Machine-learning estimates, not calculations

## cuprite Cu2O, Al_Cu-Cu_i pair
ML-predicted HSE06 results
binding energy for Al_Cu(0) + Cu_i(+1) → Al_Cu–Cu_i(+1): 0.94 eV

## 3C-SiC, B_Si-Y_C pair
ML-predicted HSE06 results
remark: shallow levels aren't counted
transition level below conduction band (+2/+1): 1.51 eV

## α-Al2O3, Ca on Al's site next to F on O's site
estimated HSE06 results
binding energy (positive if they attract) (Fermi level at mid-gap): 0.96 eV

## C in Fd-3m, Nb on C's site next to Zn on C's site
ML-predicted HSE06 results
binding energy (positive if they attract) (Nb_C(+1) + Zn_C(-2) → Nb_C–Zn_C(-1)): 3.53 eV

## monoclinic ZrO2, W on Zr's site next to interstitial Co
ML-estimated HSE06 results
remark: shallow levels aren't counted
transition level above valence band (-2/-3): 5.1 eV

## zinc-blende CdTe, As on Te's site next to interstitial Be
ML-estimated HSE06 results
equilibrium binding energy at the conduction band's bottom: 1.07 eV

## bulk hexagonal BN, one Ag atom in place of a host B atom directly beside one Fe atom in place of a host B atom
ML-estimated HSE06 results
pair binding energy at total charge -3: -0.9 eV

## Au, vacancy-mediated Li_Au (V_Au partner), fcc
ML-r2SCAN results
migration barrier: 0.42 eV

## BeO in P63mc, +1 state of Ru on interstitial sites, wurtzite
surrogate r2SCAN results
migration barrier: 1.46 eV

## sphalerite (ZnS), nearest-neighbor pair of a F atom at an interstitial site and an Ag_Zn substitution
surrogate HSE06 results
pair binding energy (Ag_Zn(0) + F_i(-1) → Ag_Zn–F_i(-1)): 0.39 eV

## zinc-blende InP in F-43m, phosphorus vacancy next to a Ni_i interstitial
estimated HSE06 results
equilibrium binding energy at the valence band's top: -0.24 eV

## rutile SnO2, S on O's site next to interstitial C
ML-estimated HSE06 results
energy released by the reaction S_O(+2) + C_i(+4) → S_O–C_i(+6): -1.46 eV

## ferroelectric orthorhombic HfO2, nearest-neighbor pair of a Be atom at an interstitial site and C replacing an O atom
estimated HSE06 results
remark: shallow levels aren't counted
-2/-4 ionization level above the VBM: 5.82 eV

## zinc oxide (ZnO), antimony-on-zinc substitution next to interstitial vanadium
ML-HSE06 hybrid DFT results
complex binding energy (neutral defects, positive if bound): 0.41 eV

## wurtzite AlN in P63mc, substitutional boron on the aluminum sublattice next to oxygen at a nitrogen site
ML-predicted HSE06 results
binding energy (positive if they attract) (Fermi level at the conduction band's bottom): 0.9 eV

## ZnSe, mobile interstitial Br in the +1 charge state, zinc-blende
estimated HSE06 results
hopping barrier for long-range diffusion: 0.7 eV